Surrogate-model predictions

Fm-3m ZrN(100) on P6/mmm ThIr5(0001) by ML-r²SCAN+rVV10 -> ideal work of separation 3.85 J/m²
copper diselenide (010)/copper dialuminide (101) by ML-r²SCAN+rVV10 -> ideal work of separation 1.56 J/m²
aluminum(111)/gold(I) bromide (001) by ML-r²SCAN+rVV10 (remark: this method failed a lab check: work of separation) -> ideal work of separation 0.34 J/m²
Pm-3m NbO(100) on I4/m Ti4O5(001) by ML-r²SCAN+rVV10 -> ideal work of separation 2.36 J/m²
SrTl(110)/scandium disilicate (010) by ML-r²SCAN+rVV10 (remark: this method failed a lab check: work of separation) -> ideal work of separation 1.06 J/m²
Bi2Al4O9(010)/YNiSb(110) by ML-r²SCAN+rVV10 -> ideal work of separation 0.87 J/m²
I-42d CuGaS2(110) on P-4m2 InGaAs2(100) [zincblende (110)] by ML-r²SCAN+rVV10 -> ideal work of separation 0.46 J/m²
tetragonal germanium dioxide (110)/chromium disilicide (10-10) by ML-r²SCAN+rVV10 -> ideal work of separation 2.17 J/m²
molybdenum phosphide (10-11)/LaOS(110) by ML-r²SCAN+rVV10 (remark: this method failed a lab check: work of separation) -> ideal work of separation 1.45 J/m²
ScPt3(110)/palladium(111) by ML-r²SCAN+rVV10 -> ideal work of separation 3.67 J/m²
HoMg(110)/zirconium disilicide (001) by ML-r²SCAN+rVV10 -> ideal work of separation 2.55 J/m²
V3B2(201)/SrTl(100) by ML-r²SCAN+rVV10 -> ideal work of separation 2.12 J/m²
P-3m1 HfTe2(0001) on Fm-3m Au(111) by ML-r²SCAN+rVV10 -> ideal work of separation 0.74 J/m²
lithium orthoniobate (110)/silver indium selenide (110) by ML-r²SCAN+rVV10 -> ideal work of separation 0.63 J/m²
actinium(111)/fcc cobalt(100) by ML-r²SCAN+rVV10 -> ideal work of separation 2.91 J/m²
Pm-3m VRh3(110) on R-3m Sb2Te2Se(0001) by ML-r²SCAN+rVV10 (remark: this method failed a lab check: work of separation) -> ideal work of separation 1.91 J/m²
ErMg(111)/lanthanum gallate (110) by ML-r²SCAN+rVV10 (remark: this method failed a lab check: work of separation) -> ideal work of separation 2.67 J/m²
Pt2B(0001)/yttrium phosphate (110) by ML-r²SCAN+rVV10 (remark: this method failed a lab check: work of separation) -> ideal work of separation 0.97 J/m²
lanthanum(001) on Ta-terminated ditantalum nitride (10−11) by ML-r²SCAN+rVV10 (remark: this method has passed no lab check, and failed one on pairs that react) -> ideal work of separation 3.22 J/m²
Fd-3m LuIr2(110) on I-42d AgInTe2(110) by ML-r²SCAN+rVV10 (remark: this method failed a lab check: work of separation) -> ideal work of separation 2.33 J/m²
vanadium aluminum carbide (0001)/tin(101) by ML-r²SCAN+rVV10 -> ideal work of separation 3.29 J/m²
CuZn(110) on diniobium carbide (0001) by ML-r²SCAN+rVV10 (remark: this method has passed no lab check, and failed one on pairs that react) -> ideal work of separation 3.95 J/m²
zinc germanium arsenide (110)/ErAuSn(110) by ML-r²SCAN+rVV10 -> ideal work of separation 1.62 J/m²
TbMg(110)/fcc cobalt(110) by ML-r²SCAN+rVV10 -> ideal work of separation 3.23 J/m²
Fdd2 Y3Ge5(011) on Pnma SrSnO3(010) by ML-r²SCAN+rVV10 (remark: this method failed a lab check: work of separation) -> ideal work of separation 2.33 J/m²
lead(001) on lithium oxide (111) by ML-r²SCAN+rVV10 (remark: this method failed a lab check: a work of adhesion's change between two substrates) -> ideal work of separation 0.34 J/m²
CuZn(110) on B-ended MgB2(10−14) (aluminium diboride structure) by ML-r²SCAN+rVV10 (remark: this method has passed no lab check, and failed one on pairs that react) -> ideal work of separation 2.1 J/m²
I4/mmm TiAl3(112) on R-3m KPrO2(10-14) by ML-r²SCAN+rVV10 (remark: this method failed a lab check: work of separation) -> ideal work of separation 0.86 J/m²
ThRh3(110)/Ti3AlC(111) by ML-r²SCAN+rVV10 -> ideal work of separation 5.1 J/m²
tetrapalladium sulfide (001)/rubidium hexachloroplumbate (111) by ML-r²SCAN+rVV10 (remark: this method failed a lab check: work of separation) -> ideal work of separation 1.44 J/m²
iron(100)/barium selenide (100) by ML-r²SCAN+rVV10 (remark: this method failed a lab check: work of separation) -> ideal work of separation 0.8 J/m²
tungsten diphosphide (021)/barium hexafluorogermanate (01-12) by ML-r²SCAN+rVV10 (remark: this method failed a lab check: work of separation) -> ideal work of separation 0.45 J/m²